# ML estimates

| formula | space group | system | theory | remark | result |
|---|---|---|---|---|---|
| YIn5(BO3)6 | #147 | V_In⁰ defect, In-rich | ML-r²SCAN | - | E_form 9.98 eV |
| TaIr3 on AlN (10-10) | - | - | ML-r²SCAN | - | areal energy density of the interface 2.91 J m-2 |
| C24H16Cd2N18 | #2 | - | ML-r2SCAN and r2SCAN+rVV10 | - | static dielectric constant κ 4.30 |
| In0.125Ga0.875As0.5625P0.4375/GaAs0.9375P0.0625 on Ge(110) | - | - | ML-HSE06 with spin–orbit coupling | this method failed a lab check | conduction band offset of GaAs0.9375P0.0625 with respect to In0.125Ga0.875As0.5625P0.4375 -0.05 eV |
| SrCu(CO3)F2 | #57 | - | ML-HSE06 | - | high-frequency dielectric constant ε_∞ 2.76 |
| CsCuTe | #12 | - | ML-r2SCAN+rVV10 | - | hole effective mass 0.53 m_e |
| (0001)-oriented Li4BaAs2 surface | #166 | - | ML-r2SCAN+rVV10 | - | E_vac − E_VBM 3.09 eV |
| PtSiSb2 | #15 | - | ML-r2SCAN+rVV10 | - | predicted electronic band gap 0.00 eV |